At the ML-r²SCAN level, Cu1 Ga1 Sc2 in P4/mmm shows an absorption cross section per particle volume (C_abs/V) for a small sphere immersed in water, 700 to 1350 nm of 6.14 μm²/μm³.

At the ML-r²SCAN level, Ga2 Hf1 Pd15 Se7 in I4/mmm shows an absorption cross section per particle volume (C_abs/V) for a small sphere immersed in water, 700 to 1350 nm of 4.21 μm²/μm³.

According to ML-r²SCAN, Ge2 Ir1 Rh1 Y1 in P4/nmm has an absorption cross section per particle volume (C_abs/V) for a small sphere immersed in water, 700 to 1350 nm of 5.76 μm²/μm³.

At the ML-r²SCAN level, Cr2 Mn1 Si1 in Immm shows an absorption cross section per particle volume (C_abs/V) for a small sphere immersed in water, 700 to 1350 nm of 2.79 μm²/μm³.

According to ML-r²SCAN, Ag1 Co1 La2 in Pc has an absorption cross section per particle volume (C_abs/V) for a small sphere immersed in water, 700 to 1350 nm of 4.88 μm²/μm³.

According to ML-r²SCAN, Mn1 Pd9 Ti2 in P-62m has an absorption cross section per particle volume (C_abs/V) for a small sphere immersed in water, 700 to 1350 nm of 2.90 μm²/μm³.

According to ML-r²SCAN, C1 Hf1 In1 Zr1 in R3m has an absorption cross section per particle volume (C_abs/V) for a small sphere immersed in water, 700 to 1350 nm of 5.45 μm²/μm³.

According to ML-r²SCAN, Ca2 Hf1 in Pnma has an absorption cross section per particle volume (C_abs/V) for a small sphere immersed in water, 700 to 1350 nm of 6.11 μm²/μm³.

According to ML-r²SCAN, In6 Ni2 Rh4 Sr2 Tm5 in Pmmm has an absorption cross section per particle volume (C_abs/V) for a small sphere immersed in water, 700 to 1350 nm of 5.93 μm²/μm³.

According to ML-r²SCAN, Fe1 Hf6 Ir6 Li2 Ta3 in Pnma has an absorption cross section per particle volume (C_abs/V) for a small sphere immersed in water, 700 to 1350 nm of 4.93 μm²/μm³.

At the ML-r²SCAN level, Al9 Nb4 Pd2 Sc1 Tb2 in P4mm shows an absorption cross section per particle volume (C_abs/V) for a small sphere immersed in water, 700 to 1350 nm of 4.54 μm²/μm³.

At the ML-r²SCAN level, B2 Nb2 Ta1 in P4/mbm shows an absorption cross section per particle volume (C_abs/V) for a small sphere immersed in water, 700 to 1350 nm of 4.62 μm²/μm³.

According to ML-r²SCAN, Ir3 Ni1 Y4 in P4/mmm has an absorption cross section per particle volume (C_abs/V) for a small sphere immersed in water, 700 to 1350 nm of 4.94 μm²/μm³.

According to ML-r²SCAN, Cu2 Nb1 Pb1 S4 in I-42m has an absorption cross section per particle volume (C_abs/V) for a small sphere immersed in water, 700 to 1350 nm of 3.78 μm²/μm³.

According to ML-r²SCAN, Ca4 Pt5 Y1 in P4/mmm has an absorption cross section per particle volume (C_abs/V) for a small sphere immersed in water, 700 to 1350 nm of 3.57 μm²/μm³.

At the ML-r²SCAN level, Mn3V12Cr2Bi in Pm-3m shows an absorption cross section per particle volume (C_abs/V) for a small sphere immersed in water, 700 to 1350 nm of 3.53 μm²/μm³.